Machine-learning estimates (not simulated directly)

crystal	symmetry	system	method	isotope-pure κ_ph at T = 300 K, averaged over directions (BTE, r2SCAN) [W/(m K)]
TiRb₄SiAs₄	Pm	temperature: 300	ML-DFT-r2SCAN	0.62